Estimates for ideal, clean interfaces

F-43m ScNiSb(110) on F-43m GaSb(110) was studied in ML-estimated r2SCAN+rVV10, where its W_sep equals 2.05 J/m2. Within ML-estimated r2SCAN+rVV10, Pnma NiSi(011) on Pnna GeAsSe(001) (remark: this method failed a lab check: work of separation) is found to have a W_sep of 0.55 J/m2. a β-WP2 (021)/hexagonal NiSb (10-10) junction was studied in ML-estimated r2SCAN+rVV10, where its W_sep equals 1.01 J/m2. Within ML-estimated r2SCAN+rVV10, an orthorhombic MgGeN2 (010)/monoclinic Sr2B2O5 (001) junction is found to have a W_sep of 1.05 J/m2. an orthorhombic SrSi6N8 (010)/tetragonal Dy2O2Te (102) junction was studied in ML-estimated r2SCAN+rVV10, where its W_sep equals 1.3 J/m2. Within ML-estimated r2SCAN+rVV10, a cubic BaSnO3 (100)/tetragonal BaWO4 (001) junction is found to have a W_sep of 1.14 J/m2. a cubic VN (100)/cubic Ge (110) junction was studied in ML-estimated r2SCAN+rVV10 (remark: this method failed a lab check: work of separation), where its W_sep equals 1.38 J/m2. a hexagonal Hf5Ge3 (10-10)/monoclinic Nb2Se (100) junction was studied in ML-estimated r2SCAN+rVV10, where its W_sep equals 2.94 J/m2. Within ML-estimated r2SCAN+rVV10, AgMg (110) on TaN-terminated Ta2N (10−11) (ε-Fe2N structure) (remark: this method has passed no lab check, and failed one on pairs that react) is found to have a W_sep of 2.01 J/m2. a rutile RuO2 (101)/orthorhombic Sn2S3 (001) junction was studied in ML-estimated r2SCAN+rVV10 (remark: this method failed a lab check: work of separation), where its W_sep equals 0.68 J/m2. Within ML-estimated r2SCAN+rVV10, a hexagonal NdGa2 (0001)/cubic MgS (100) junction (remark: this method failed a lab check: work of separation) is found to have a W_sep of 1.1 J/m2. Within ML-estimated r2SCAN+rVV10, a fcc Rh (100)/tetragonal ZrSiSe (001) junction is found to have a W_sep of 2.03 J/m2.